Wherever a method is named below, the value is a machine-learned estimate of what it would give, not a calculation or measurement. Some random noise has been added.

In ML-r2SCAN+rVV10, the work of separation after relaxation associated with W(110) in contact with Y2SiO5(-111) (X2 oxyorthosilicate structure) across an interface containing Cl at a dose of 4.0e14 cm^-2 (remark: this method failed a lab check: a work of adhesion's change between two substrates) is 0.59 J/m2.
Estimated relaxed work of adhesion for C-ended W2C(110) (ζ-Fe2N structure) coated with In(101), with 0.44 ML of B at the boundary (remark: not checked against measurements) (ML-r2SCAN): about 1.0 J/m2.
[ML-r2SCAN+rVV10] The relaxed work of separation (impurity left on the energetically preferred surface) for Cu(111) deposited over a sheet density of 1.0e15 Zr atoms per cm² on CrB-type VB(101) (remark: this method has passed no lab check, and failed one on pairs that react) is about 3.0 J/m2.
Modelling a layer of Na(110) on a substrate of Ru-ended RuSi(111) (caesium chloride structure) with C at 6.8 atoms per nm² sandwiched between them (remark: this method has passed no lab check, and failed one on pairs that react) with ML-r2SCAN+rVV10, one finds that the relaxed separation energy per unit area is 1.53 J/m2.
For reference, the ML-r2SCAN+rVV10 relaxed work of adhesion for In(101) on Al-ended Ti2AlN(0001) (211 MAX structure) with 1.29 ML of C where the two meet (remark: this method has passed no lab check, and failed one on pairs that react) is 0.8 J/m².
ML-r2SCAN | a film of Au(001) on rutile-type IrO2(100) with O at 0.80 monolayer coverage at the interface (remark: not checked against measurements) | impurity-modified work of separation | 1.4 J/m²
With exchange and correlation described by ML-r2SCAN+rVV10, the work of separation after relaxation for In(101) deposited over a sheet density of 6.1e14 C atoms per cm² on zircon-type ScPO4(100) (remark: this method failed a lab check: a work of adhesion's change between two substrates) is about 0.1 J/m².
The relaxed work of separation for tetragonal zirconia-type HfO2(001) covered first with 2.6e14 atoms/cm² of O and then with Ru(0001) (remark: this method failed a lab check: a work of adhesion's change between two substrates), according to ML-r2SCAN+rVV10, is 2.2 J/m2.
Using ML-r2SCAN, we find that the impurity-modified work of separation for Tl(0001) on SnO2-ended BaSnO3(001) (cubic perovskite structure) with 2.9 atoms/nm² of F where the two meet (remark: not checked against measurements) is about 1.0 J/m2.
As for Cr(110) on ZrN(110) (rock salt structure) with Si at a coverage of 0.44 ML trapped beneath the film (remark: not checked against measurements), the relaxed work of separation with ML-r2SCAN comes out at about 3.0 J/m2.
For the relaxed work of separation (cost per unit area of detaching the film, with the impurity on the more favourable face) of the Pd(111)/Si2N2O(110) (sinoite structure) interface after the addition of 9.9e14 O atoms per square centimetre (remark: not checked against measurements), ML-r2SCAN yields 1.7 J/m².
ML-r2SCAN+rVV10 puts the film-substrate work of separation (including relaxation, with the impurity remaining on the surface where it is more stable) for N-ended ε-Fe2N-type Ta2N(-12-11) coated with Sr(111), with C at 4.9 atoms per nm² at the boundary (remark: this method has passed no lab check, and failed one on pairs that react) at 1.7 J/m².
The relaxed separation work (lower of the values for leaving the impurity on the film or on the substrate) obtained with ML-r2SCAN for an overlayer of Zn(0001) on Ga2O3(100) (β-gallia structure) with C impurities at 1.2e15 cm⁻² at the buried interface (remark: not checked against measurements) is 0.02 J/m².
Note that the ML-r2SCAN relaxed work of separation (impurity left on the energetically preferred surface) for Ta(110) in contact with bixbyite-type In2O3(110) across an interface containing 4.1 atoms/nm² of C (remark: not checked against measurements) is 2.9 J/m².
With the ML-r2SCAN+rVV10 functional, the impurity-modified work of separation for SrF2(110) (fluorite structure) coated with Cu(111), with 1.1e15 C atoms per square centimetre at the boundary (remark: this method failed a lab check: a work of adhesion's change between two substrates) works out to about 0.38 J/m2.
With ML-r2SCAN, the impurity-modified work of separation for an interface holding 1.1e15 B atoms per square centimetre between Os(0001) and ReB2(11-20) (rhenium diboride structure) (remark: not checked against measurements) is about 4.16 J/m2.
